Surrogate-model predictions.

ML-r2SCAN+rVV10 with HSE06 band edges run on monolayer PdS2/CuZn(110) (remark: this method failed a lab check) finished: n-type SBH = 0.60 eV
ML-r2SCAN+rVV10 with HSE06 band edges run on monolayer α-In2Se3 (octahedral In down)/In(001) (remark: this method failed a lab check) finished: n-type SBH = -0.53 eV
ML-r2SCAN+rVV10 with HSE06 band edges run on monolayer PtS2/CuZn(110) (remark: this method failed a lab check) finished: n-type SBH = 1.01 eV
ML-r2SCAN+rVV10 with HSE06 band edges run on monolayer InSe on ZrSiSe (remark: this method failed a lab check) finished: n-type SBH = 0.83 eV
ML-r2SCAN+rVV10 with HSE06 band edges run on monolayer PtSe2/RhTe2 (remark: this method failed a lab check) finished: n-type SBH = 0.83 eV
ML-r2SCAN+rVV10 with HSE06 band edges run on monolayer PdS2/Ir(110) (remark: this method failed a lab check) finished: n-type SBH = 0.84 eV
ML-r2SCAN+rVV10 with HSE06 band edges run on monolayer phosphorene/Hf(0001) (remark: this method failed a lab check) finished: n-type SBH = 0.79 eV
ML-r2SCAN+rVV10 with HSE06 band edges run on monolayer BiOI on ZrSiTe (remark: this method failed a lab check) finished: n-type SBH = 0.10 eV
ML-r2SCAN+rVV10 with HSE06 band edges run on monolayer Sb2Te3/TiN(110) (remark: this method failed a lab check) finished: n-type SBH = -0.36 eV
ML-r2SCAN+rVV10 with HSE06 band edges run on monolayer PdSe2 on TaC(100) (remark: this method failed a lab check) finished: n-type SBH = 0.77 eV
ML-r2SCAN+rVV10 with HSE06 band edges run on monolayer arsenene/Fe(110) (remark: this method failed a lab check) finished: n-type SBH = 0.79 eV
ML-r2SCAN+rVV10 with HSE06 band edges run on monolayer PtS2 on Mg(0001) (remark: this method failed a lab check) finished: n-type SBH = 1.24 eV
ML-r2SCAN+rVV10 with HSE06 band edges run on monolayer TiS3/AuIn2(111) (remark: this method failed a lab check) finished: n-type SBH = 0.17 eV
ML-r2SCAN+rVV10 with HSE06 band edges run on monolayer GaTe on Cd(10-10) (remark: this method failed a lab check) finished: n-type SBH = 0.53 eV
ML-r2SCAN+rVV10 with HSE06 band edges run on monolayer HfSe2 on Ti3C2Cl2 (remark: this method failed a lab check) finished: n-type SBH = 0.23 eV
ML-r2SCAN+rVV10 with HSE06 band edges run on monolayer phosphorene/RuO2(110) (remark: this method failed a lab check) finished: n-type SBH = 0.35 eV
ML-r2SCAN+rVV10 with HSE06 band edges run on monolayer Bi2Te3/Zr(0001) (remark: this method failed a lab check) finished: n-type SBH = -0.64 eV
ML-r2SCAN+rVV10 with HSE06 band edges run on monolayer MoSi2N4 on NbC(100) (remark: this method failed a lab check) finished: n-type SBH = 0.05 eV
ML-r2SCAN+rVV10 with HSE06 band edges run on monolayer GeS/Cu(110) (remark: this method failed a lab check) finished: n-type SBH = 0.91 eV
ML-r2SCAN+rVV10 with HSE06 band edges run on monolayer Sb2Te3/Ti3C2Cl2 (remark: this method failed a lab check) finished: n-type SBH = 0.16 eV
ML-r2SCAN+rVV10 with HSE06 band edges run on monolayer ZrSe3/ZrTe2 (remark: this method failed a lab check) finished: n-type SBH = 0.45 eV
ML-r2SCAN+rVV10 with HSE06 band edges run on monolayer InSe/Re(10-10) (remark: this method failed a lab check) finished: n-type SBH = 1.05 eV
ML-r2SCAN+rVV10 with HSE06 band edges run on monolayer Bi2Te3/PdTe2 (remark: this method failed a lab check) finished: n-type SBH = -0.37 eV
ML-r2SCAN+rVV10 with HSE06 band edges run on monolayer InSe on Zn(10-10) (remark: this method failed a lab check) finished: n-type SBH = 0.24 eV
ML-r2SCAN+rVV10 with HSE06 band edges run on monolayer GaSe/PdTe2 (remark: this method failed a lab check) finished: n-type SBH = 1.32 eV
ML-r2SCAN+rVV10 with HSE06 band edges run on monolayer phosphorene/Td-WTe2 (remark: this method failed a lab check) finished: n-type SBH = 0.88 eV
ML-r2SCAN+rVV10 with HSE06 band edges run on monolayer InSe/Ni(100) (remark: this method failed a lab check) finished: n-type SBH = 0.58 eV
ML-r2SCAN+rVV10 with HSE06 band edges run on monolayer SnS/Sb(01-12) (remark: this method failed a lab check) finished: n-type SBH = 1.06 eV
ML-r2SCAN+rVV10 with HSE06 band edges run on monolayer PbI2/HfTe2 (remark: this method failed a lab check) finished: n-type SBH = 0.64 eV
ML-r2SCAN+rVV10 with HSE06 band edges run on monolayer HfS2/ZrSiSe (remark: this method failed a lab check) finished: n-type SBH = 0.29 eV
ML-r2SCAN+rVV10 with HSE06 band edges run on monolayer Bi2Se3 on CuZn(110) (remark: this method failed a lab check) finished: n-type SBH = -0.81 eV
ML-r2SCAN+rVV10 with HSE06 band edges run on monolayer PtS2/Cd(0001) (remark: this method failed a lab check) finished: n-type SBH = 0.62 eV